Learned estimates of DFT results for known or invented materials (not simulated directly).

According to ML-r2SCAN, RuNi<sub>2</sub>Pt<sub>8</sub> (C2/m, #12) has a states at Fermi level of 1.07 per eV per atom.